README: all listed values are machine-learned estimates of what the stated method would give and should not be cited as calculations or measurements. Some random noise has been added.

According to ML-estimated HSE06 hybrid DFT, the binding energy of the complex (> 0 is attractive) for neutral defects for the (As(Cd)–Ag(i)) defect complex in CdTe equals 0.2 eV.
ML-estimated r2SCAN meta-GGA | interstitial Nb at the buried interface of ZrSi2-covered Ge(100) (remark: an idealized interface) | bulk-to-interface segregation energy | about -2.98 eV
With exchange and correlation described by ML-estimated r2SCAN meta-GGA, the interfacial segregation energy (energy at the preferred interface site, taking the semiconductor interior as zero) for the Zr_i defect at the buried interface of VGe2-covered Si(100) (remark: an idealized interface) is -2.1 eV.
The predicted pairing energy for neutral pair from neutral constituents (energy released on pairing) for an As<sub>O</sub>-Na<sub>Sr</sub> pair in tetragonal SrTiO<sub>3</sub>, using ML-estimated HSE06 hybrid DFT, is about 1.9 eV.
The neutral-interstitial binding energy obtained with ML-estimated HSE06 hybrid DFT for the complex formed when an interstitial Cr atom joins a single MgV defect in Ge is 2.1 eV.
Here the binding energy of the complex (positive = bound) for neutral defects for the Zr interstitial neighboring Zr on the Zn site (Zr_i–Zr_Zn) in zinc-blende ZnS (F-43m) is given by ML-estimated HSE06 hybrid DFT as 1.7 eV.
For Cr at an interstitial site held at a vacant site bordered by one Ga in substitutional positions in diamond-cubic germanium, the attachment energy (one extra neutral interstitial joining a neutral cluster, positive if bound) expected from ML-estimated HSE06 hybrid DFT is 3.2 eV.
